Values estimated by a neural network for known or invented materials.

Crystal, Space group, System, Theory, Surface energy [J/m2]
Li4IrN2, P63/mmc, (0001) surface, ML-PBEsol, 0.42